1L-PdSe2 supported on tungsten(111) by ML-r2SCAN+rVV10 → unrelaxed work of separation 5.61 J/m²
monolayer TiS3 on In(101) by ML-r2SCAN+rVV10 → unrelaxed work of separation 0.51 J/m²
monolayer HfSe2 on Ti(0001) by ML-r2SCAN+rVV10 → unrelaxed work of separation 2.32 J/m²
monolayer GeSe on W(110) by ML-r2SCAN+rVV10 → unrelaxed work of separation 4.05 J/m²
1L-TiS3 supported on nickel ditelluride by ML-r2SCAN+rVV10 → unrelaxed work of separation 0.34 J/m²
1L-InSe supported on vanadium ditelluride by ML-r2SCAN+rVV10 → unrelaxed work of separation 0.25 J/m²
monolayer MoSSe (Se side down) on Rh(110) by ML-r2SCAN+rVV10 → unrelaxed work of separation 1.57 J/m²
monolayer WSSe (S side down) on Ag(100) by ML-r2SCAN+rVV10 → unrelaxed work of separation 0.70 J/m²
1L-GaTe supported on magnesium(0001) by ML-r2SCAN+rVV10 → unrelaxed work of separation 0.23 J/m²
1L-ZrS2 supported on hafnium(10-10) by ML-r2SCAN+rVV10 → unrelaxed work of separation 3.34 J/m²
1L-GeS supported on tantalum disulfide by ML-r2SCAN+rVV10 → unrelaxed work of separation 0.37 J/m²
1L-phosphorene supported on cobalt(0001) by ML-r2SCAN+rVV10 → unrelaxed work of separation 3.27 J/m²
monolayer MoS2 on Ta(100) by ML-r2SCAN+rVV10 → unrelaxed work of separation 3.34 J/m²
monolayer PtTe2 on Sn(101) by ML-r2SCAN+rVV10 → unrelaxed work of separation 0.53 J/m²
1L-ZrNCl supported on nickel(110) by ML-r2SCAN+rVV10 → unrelaxed work of separation 0.72 J/m²
monolayer ZrNCl on RhTe2 by ML-r2SCAN+rVV10 → unrelaxed work of separation 0.22 J/m²